Surrogate-model predictions

Calculations on Fd-3m ZnGa2O4(100) on Amm2 BaTiO3(010) with ML-predicted r2SCAN+rVV10 yield a W_sep of 2 J m-2.

Calculations on tetragonal PdHg(111)/trigonal hafnium disulfide (0001) with ML-predicted r2SCAN+rVV10 (remark: this method failed a lab check: work of separation) yield a W_sep of 0.83 J m-2.

With ML-predicted r2SCAN+rVV10, we obtain for cubic lanthanum monosulfide (100)/orthorhombic nickel monosilicide (111) a W_sep of 2.11 J m-2.

Calculations on monoclinic Nb2Se(100)/tetragonal tin dioxide (100) with ML-predicted r2SCAN+rVV10 (remark: this method failed a lab check: work of separation) yield a W_sep of 2.04 J m-2.